- Ca2SiTe2S2 (P21/m): ML-HSE predicted E_gap 1.66 eV
- Zn3As6Cl8F16 (C2/c): ML-HSE06+D3 predicted E_gap 5.43 eV
- In8TcAs7S32 (I-4): ML-HSE predicted E_gap 1.71 eV
- RbYZnSe3 (Cmcm): an ML model of an optimally tuned hybrid with spin-orbit coupling predicted E_gap 3.74 eV
- Sr4PtSb2 (I-42d): ML-HSE06 with spin-orbit coupling predicted E_gap 0.98 eV
- Ti2TaSb (P42/mmc): ML-HSE predicted E_gap 0.00 eV
- NaSr3GaAs2Te2 (P21/c): ML-HSE predicted E_gap 1.81 eV
- ordered Al1.5Ga0.5CdTe4 (P-1): ML-HSE predicted E_gap 1.88 eV